| formula | theory | work of separation without relaxation [J/m^2] |
|---|---|---|
| tin(101)–1L gallium selenide interface | ML-r²SCAN+rVV10 | 0.28 |